According to ML-r2SCAN+rVV10 with HSE06 band edges, ML MoSe2 supported on Sc(0001) (remark: this method failed a lab check) has an n-SBH of 0.7 eV.

According to ML-r2SCAN on a learned potential's paths, Pd diffusion via vacancies in CaNiPd (space group Imma) (path: the easiest) has an E_m of 1.2 eV.

At the ML-DFT-r2SCAN level, InSbSeS2 (space group P3m1) shows an estimated bandgap of 1.1 eV.

According to ML-r2SCAN+rVV10, glassy Ge0.78Zn0.17W0.05O1.88 (remark: a learned potential made the glass) has a modulus of elasticity in tension of 50 GPa.

According to ML-GW (G0W0@r2SCAN), TlAlS2 (space group I4/mcm) has an estimated bandgap of 2.0 eV.

According to ML-DFT-r2SCAN, Ca as a dilute alloying solute in tungsten has an enthalpy of solution from the pure element of 3.9 eV.

At the ML-r2SCAN+rVV10 with HSE06 band edges level, Sr(Ag) in SrAgP (space group P63/mmc) (at the chemical potential limit most favorable to the defect) (remark: further charges may be stable) shows a defect formation energy with E_F halfway between the VBM and CBM of 2.1 eV.

At the ML-DFT-r2SCAN level, the interface between YSn3 and diamond(001) shows an interface energy E_int of 3.8 J m-2.

According to ML-r2SCAN+rVV10 with HSE06 band edges, the hexagonal MoSe2(0001)/orthorhombic Bi2TeO6(110) heterojunction has a valence band offset of the film with respect to the substrate of 1.7 eV.

At the ML-r2SCAN+rVV10 with HSE06 band edges level, CuZn(110) deposited on ZnAl2O4(001) shows an n-SBH of 2.7 eV.

At the ML-DFT-r2SCAN level, a pair of F_O and O_F antisite defects in aluminum oxyfluoride (space group P4/nmm) (charge: 0) shows a swap energy ΔE_swap for two nearby atoms of 1.0 eV.

At the ML-r2SCAN+rVV10 level, the hexagonal LaGa2(0001)/B3 AlSb(111)B interface (remark: this method failed a lab check) shows a work of separation of 2.3 J m-2.

According to ML-r2SCAN+rVV10, glassy Si-N-H (35 at.% N and 27 at.% H, balance Si, density 2.491 g/cm³) (remark: a learned potential made the glass) has an energy of formation from the elements of -0.6 eV/atom.

At the ML-r2SCAN+rVV10 with HSE06 band edges level, Cu3Au(111) deposited on rutile-structured SiO2(110) shows an n-SBH of 3.4 eV.

At the ML-DFT-r2SCAN level, a (110)-oriented surface of RbKLiFeF6 (space group F-43m) (from the bulk band edges) shows an ionization potential of 7.8 eV.

According to ML-r2SCAN+rVV10, amorphous Si27Hf15Se58 (remark: a learned potential made the glass) has a mass per unit volume of 4.8 g cm⁻³.

At the ML-r2SCAN+rVV10 level, monolayer ZrSe3 on Pt(111) shows an unrelaxed work of separation W_sep of 1.7 J m-2.

At the ML-r2SCAN+U level, Y2FeMnO6 (space group P21/c) shows a mean linear CTE at 300 K of 9 10⁻⁶/K.

At the ML-DFT-r2SCAN level, NaInSe2 (space group P31c) shows a r2SCAN electronic dielectric constant of 6.3.

According to ML-DFT-HSE06, La9Lu3Zn3MoO24 (space group P-421m) has an electronic dielectric constant of 4.1.

At the ML-DFT-r2SCAN level, the interface between VP and CdTe(001) shows an interface energy E_int of 1.4 J m-2.

At the ML-r2SCAN+rVV10 level, P4/mmm MnPt(110) on P-6m2 InSe(0001) (remark: this method failed a lab check) shows a work of separation of 0.9 J m-2.

At the ML-DFT-r2SCAN level, Mg3ZnIn2Ni3Sn (space group P42/mmc) shows an ω_p of 5.3 eV.

According to ML-DFT-r2SCAN, the (116) surface of Pd4Zn3Ca (space group I4/mmm) has an E_ad of Cl using r²SCAN of -2.0 eV.